Machine-learning estimates, not calculations

Task: estimate the ML-estimated r²SCAN+rVV10 result for a Zr₃O(0001) (R-3c)/TiSb₂(110) (I4/mcm) junction.
Answer: separation work 3.6 J/m^2

Q: What does ML-estimated r²SCAN+rVV10 give for Ga(010) in contact with Ti-ended Ti₅Si₃(10−11) (remark: this method has passed no lab check, and failed one on pairs that react)?
A: The ideal work of separation (W_sep) is 3.1 J/m^2.

Q: What does ML-estimated r²SCAN+rVV10 give for R-3c InF3(0001) on F-43m AlSb(111)A?
A: The separation work is 1 J/m^2.

Q: What does ML-estimated r²SCAN+rVV10 give for an Ir(111) (Fm-3m)/Ca₃BiN(100) (Pm-3m) junction (remark: this method failed a lab check: work of separation)?
A: The separation work is 2 J/m^2.

Task: estimate the ML-estimated r²SCAN+rVV10 result for Pnma PdSi(011) on P63/m Nb3Te4(10-10).
Answer: separation work 1.5 J/m^2

Q: What does ML-estimated r²SCAN+rVV10 give for an Ir(111) (Fm-3m)/Ca₄Bi₂O(001) (I4/mmm) junction (remark: this method failed a lab check: work of separation)?
A: The separation work is 2 J/m^2.

Task: estimate the ML-estimated r²SCAN+rVV10 result for an AuZn(111) (Pm-3m)/Cd(0001) (P6₃/mmc) junction.
Answer: separation work 1.6 J/m^2

Q: What does ML-estimated r²SCAN+rVV10 give for Pb(001) on ReO3(110) (rhenium trioxide structure) (remark: this method has passed no lab check, and failed one on pairs that react)?
A: The ideal work of separation (W_sep) is 0.5 J/m^2.

Q: What does ML-estimated r²SCAN+rVV10 give for a NdMg₂(100) (Fd-3m)/KF(100) (Fm-3m) junction (remark: this method failed a lab check: work of separation)?
A: The separation work is 0.5 J/m^2.

Q: What does ML-estimated r²SCAN+rVV10 give for a FeRh(100) (Pm-3m)/SrSi₆N₈(100) (Imm2) junction (remark: this method failed a lab check: work of separation)?
A: The separation work is 2.9 J/m^2.

Task: estimate the ML-estimated r²SCAN+rVV10 result for Pm-3m Ni3Si(100) on Pbca HfO2(001) (remark: this method failed a lab check: work of separation).
Answer: separation work 2.1 J/m^2

Q: What does ML-estimated r²SCAN+rVV10 give for I4/mcm Ta2Si(112) on P-6m2 MoC(11-20)?
A: The separation work is 5.5 J/m^2.